Surrogate-model predictions

surrogate r²SCAN+rVV10 gives P63/mmc K3Bi(0001) on Fm-3m K2Se(111) a work per unit area to separate the interface into two free surfaces of 0.35 J m-2. surrogate r²SCAN+rVV10 gives the bcc W(100)/SrGa4(101) interface a work per unit area to separate the interface into two free surfaces of 3.81 J m-2. surrogate r²SCAN+rVV10 predicts that the LiCoO2(0001)/CaPdF6(11-20) interface has a work per unit area to separate the interface into two free surfaces of 1.95 J m-2. surrogate r²SCAN+rVV10 predicts that Pb(111) on SrMoO4(112) (scheelite structure) (remark: this method failed a lab check: a work of adhesion's change between two substrates) has a reversible work per unit area to separate the interface into two free surfaces of 0.41 J m-2.